Rough figures, taken from calculations and perturbed at random

Crystal; Space group; Case; Method; Result
wurtzite GaN; P63mc; In on Ga's site next to Si on Ga's site; approximate HSE06 hybrid DFT; binding energy (positive if they attract) (between neutral defects) 0.21 eV
diamond cubic Si; Fd3̄m; Na-Al pair (Naᵢ–Al(Si)); approximate HSE06 hybrid DFT; binding energy (positive if they attract) (between neutral defects) 2.03 eV
monoclinic HfO2; P21/c; Mg on Hf's site next to S on O's site; approximate HSE06 hybrid DFT; binding energy (positive if they attract) (Mg_Hf(-2) + S_O(0) → Mg_Hf–S_O(-2)) 0.93 eV